Estimates, from a fitted model

For each compound: ML-estimated volume per atom [Å^3]; ML-estimated heat of formation [eV/atom]; ML-estimated thermal conductivity [W m⁻¹ K⁻¹]; ML-estimated volume modulus [GPa]
Mo2Rb3F9: 16.8 -2.88 1.68 31.4
Cs2BaSn3O8: 17.4 -2.16 2.14 78
Cr4F20Fe3Na2: 12.4 -2.83 1.89 66
NaSb2: 31 -0.26 1.50 23.4
FeH3: 5.7 0.08 17.3 107
Pt4InPr: 18.4 -0.79 9.2 168
GaB6H6C2Cl6: 15.9 -0.58 1.84 10.5
CrO10Si4Zn: 13.0 -2.83 3.12 107
LiH3C2N2O3: 9.3 -0.87 1.98 22.2
LuMnGe: 18.5 -0.63 3.06 99
KBH6N2: 10.4 -0.43 1.62 15.8
BiOsMg: 20 0.02 9.4 95
FH3O3PTl (P21/c): 13.3 -1.47 0.88 18.0
Cu0.29O0.71TeH12N4: 10.0 -0.28 1.71 14.1
Ga2CuBr8: 31 -0.89 0.86 10.7
NiSr2O2F: 15.1 -2.75 3.58 96
Li5CrSO7: 9.5 -2.25 2.16 69
W2V3Cs3O5F20: 16.6 -2.79 0.78 16.2
Ca2YFeCu2Se7: 23 -1.23 1.23 53
Er2S2.1Se0.9O9: 14.2 -2.40 2.02 62
Tl4ClO6F (Pnma): 15.8 -0.94 1.50 73
MoSeI (F-43m): 25 -0.59 3.08 53
ScPdMn: 17.2 -0.62 17.7 105
LaSeCl: 26 -2.50 1.45 62
Ga0.96Al0.04BH10C2: 10.0 -0.14 1.89 8.7
GdFeRh: 17.6 -0.46 11.4 117
NdSb2TeO5F: 16.7 -2.11 1.16 57
Al3Ti3Ce2K3O15: 12.6 -3.30 2.52 118
Ag2As2C4H10NO7: 10.7 -0.56 0.85 18.4
CuNa2O2: 12.8 -1.35 4.21 64
MgK3PCO7: 13.7 -2.46 1.36 51
CuRb2H4S2O10: 12.5 -1.53 1.65 28.1